Estimated by a model fitted to DFT

We ran estimated HSE06 on the nearest-neighbour pair of Al substituting for C and Ni on the C sublattice in diamond (C) (remark: shallow levels aren't counted) and found that its 0/-1 level relative to the VBM is 3.09 eV.
We ran ML-estimated HSE06 on a nearest-neighbor pair of a Zr vacancy and a La atom occupying a Zr site in monoclinic ZrO2 (remark: shallow levels aren't counted) and found that its location of ε(0/-1) above the valence band edge is 1.17 eV.
When the Y_Si-N_i pair in alpha-quartz SiO2 is calculated with surrogate HSE06 (remark: shallow levels aren't counted), the E(-1/-2) − E_VBM is 5.36 eV.
When Be on the Si site next to substitutional Mg on the C sublattice in 4H-SiC is calculated with surrogate HSE06 (remark: shallow levels aren't counted), the ε(0/-1) referenced to the valence band edge is 1.75 eV.
We ran surrogate HSE06 on the H interstitial adjacent to a single Al atom replacing Si in zinc-blende SiGe (an ordered alloy) (remark: shallow levels aren't counted) and found that its ε(0/-2) referenced to the valence band edge is 0.99 eV.
When the 1NN complex of one Mg atom in place of a host In atom with Cd at a site normally held by In in bixbyite In2O3 is calculated with ML-estimated HSE06 (remark: shallow levels aren't counted), the +1/0 level, VBM-referenced is 0.56 eV.
When Nb occupying one Ga site paired with interstitial Li at nearest-neighbour distance in wurtzite GaN [P63mc] is calculated with ML-estimated HSE06 (remark: shallow levels aren't counted), the +3/+2 level relative to the VBM is 1.61 eV.
We ran ML-predicted HSE06 on O on N's site next to O on N's site in wurtzite AlN [P63mc] (remark: shallow levels aren't counted) and found that its ε(+2/0) − E_V is 4.26 eV.